crystal & symmetry & case & theory & remark & result \\
\hline
Cs$_{15}$Ca$_{16}$PdCl$_{16}$Br$_{32}$ & Cm & - & ML-r2SCAN0 & - & predicted VBM–CBM gap 3.16 eV \\
Hf$_3$ScCo$_5$C$_4$ & P3m1 & (11-20)-oriented surface & ML-BEEF-vdW, on RPBE's structures & - & adsorption energy ΔE$_{ads}$ of OH calculated with the BEEF-vdW functional -1.97 eV \\
In$_{11}$Se$_{16}$ & R-3m & - & ML-DFT-PBEsol & - & shear modulus 16.3 GPa \\
HfSe$_2$ monolayer supported on Cu (100) & - & - & ML-r2SCAN+rVV10 & - & unrelaxed W$_{sep}$ 0.94 J/m2 \\
interface between Nb (110) and NbB (010) & - & - & ML-r2SCAN+rVV10 & this method failed a lab check & work of separation 4.59 J/m2 \\
Ta$_2$S$_3$O$_2$ & R-3m & - & ML-r2SCAN+rVV10 & - & predicted VBM–CBM gap 1.23 eV \\
hexagonal DyPt4In4 (21-30) & No. 194 & - & ML-DFT-r2SCAN & - & E$_{surf}$ 1.20 J/m2 \\
Li$_3$TaSeS$_3$ & R3m & (11-20)-oriented surface & ML-r2SCAN+rVV10 & - & ionization potential 5.60 eV \\
CaSnO$_3$–PbGe$_{0.75}$Ti$_{0.25}$O$_3$ heterointerface, coherently strained to (001)-oriented LaAl$_{0.5}$Ga$_{0.5}$O$_3$ & - & - & an ML model of a dielectric-dependent hybrid with spin–orbit coupling & this method failed a lab check & valence band lineup (CaSnO$_3$ measured from PbTi$_{0.25}$Ge$_{0.75}$O$_3$) -1.74 eV \\
Cmc21 Si2N2O(110) on P42/mnm MgH2(110), fit 2 & - & - & ML-r2SCAN+rVV10 with HSE06 band edges & - & valence band lineup (Si$_2$N$_2$O measured from MgH$_2$) -0.15 eV \\
β-In0.25Ga1.75O3/β-Al1.5Ga0.5O3 on β-Ga2O3(010) & - & - & an ML model of a dielectric-dependent hybrid with spin–orbit coupling & this method failed a lab check & valence band lineup (β-In$_{0.25}$Ga$_{1.75}$O$_3$ measured from β-Al$_{1.5}$Ga$_{0.5}$O$_3$) 0.09 eV \\
Lu$_3$V$_4$Fe$_3$Cu$_6$Ge$_6$O$_{37}$ & C2/m & - & ML-r2SCAN+U and HSE06 & - & static dielectric constant κ 16.1 \\
orthorhombic CsClO$_4$ & - & - & ML-DFT-r2SCAN & - & static dielectric constant κ 5.40 \\
Nb$_2$IrAu & P4/mmm & - & ML-DFT-r2SCAN & - & plasma frequency 6.39 eV \\
interface between Ca (001) and Sr-terminated SrZrO$_3$ (010) & - & - & ML-r2SCAN+rVV10 & this method failed a lab check & work of separation 0.97 J/m2 \\
YTeF & P4/nmm & antisite F on the Te sublattice & ML-r2SCAN with HSE06 band edges & further charges may be stable & ε(+/0) − E$_v$ 1.34 eV \\
H-terminated diamond (110) covered by Sr$_5$Si$_3$ & - & - & ML-r2SCAN with HSE06 band edges & this method failed a lab check & electron injection barrier 3.72 eV \\
CaPdZnAl & R3m & - & ML-DFT-r2SCAN & - & bulk modulus B 60 GPa \\
amorphous GeTeSe (atomic ratio Ge:Te:Se = 37:23:40) & - & - & ML-DFT-r2SCAN & a learned potential made the glass & ε$_s$ 14.9 \\
Ca$_2$Zr$_7$O$_{16}$ & R-3 & (11-23)-oriented surface, from the bulk band edges & ML-DFT-r2SCAN & - & ionization potential 6.82 eV \\
Rb$_2$Te & Pnma & (102)-oriented surface & ML-DFT-r2SCAN & - & E$_{surf}$ 0.21 J/m2 \\
Ho$_4$Fe$_2$Ni$_{10}$As$_5$ & C2/m & - & ML-DFT-r2SCAN & - & plasma frequency 1.85 eV \\
Ba$_{0.5}$Pb$_{0.5}$Hf$_{0.25}$Sn$_{0.75}$O$_3$–PbTiO$_3$ heterointerface, coherently strained to (001)-oriented LaInO$_3$ & - & - & an ML model of a dielectric-dependent hybrid with spin–orbit coupling & this method failed a lab check & valence band lineup (Ba$_{0.5}$Pb$_{0.5}$Hf$_{0.25}$Sn$_{0.75}$O$_3$ measured from PbTiO$_3$) -0.91 eV \\
Al$_{0.8125}$Ga$_{0.1875}$P$_{0.25}$Sb$_{0.75}$–InSb$_{0.4375}$P$_{0.5625}$ heterointerface, coherently strained to (001)-oriented GaSb & - & - & ML-HSE06 with spin–orbit coupling & this method failed a lab check & conduction band lineup (InP$_{0.5625}$Sb$_{0.4375}$ measured from Al$_{0.8125}$Ga$_{0.1875}$P$_{0.25}$Sb$_{0.75}$) -0.60 eV \\
Cd3Hf2O7 & I4/mmm & (001) surface & an ML model of the study of adsorption in HSE06+D4 (starting from r2SCAN's structures) & - & HSE06+D4 adsorption energy of fluorine 1.61 eV \\
HfGe & Fm-3m & - & ML-PBEsol with spin–orbit coupling & - & resistivity ρ at 300 K 26.1 μΩ cm \\
interface between NiAl (110) and C54-structured TiSi$_2$ (111) & - & - & ML-r2SCAN+rVV10 & this method failed a lab check & work of separation 2.50 J/m2 \\
Fm-3m Au(111) on Cm AlGa3N4(010) [wurtzite (11-20)] & - & - & ML-r2SCAN+rVV10 with HSE06 band edges & this method failed a lab check & electron injection barrier 1.75 eV \\
Ba$_2$SnS$_4$ & P2$_1$/c & - & ML-r2SCAN+rVV10 & - & shear modulus 15.6 GPa \\
Ge (001) covered by PdAs$_2$ & - & - & ML-r2SCAN with HSE06 band edges & this method failed a lab check & electron injection barrier 0.65 eV \\
amorphous GaAlSeS (atomic ratio Ga:Al:Se:S = 35:10:40:15) & - & - & ML-r2SCAN+D3 & a learned potential made the glass & formation energy per atom -0.73 eV per atom \\
Zr$_5$As$_2$Te$_4$ (2L) & - & - & ML-r2SCAN+rVV10 & this method failed a lab check & work of separation 0.382 J/m2 \\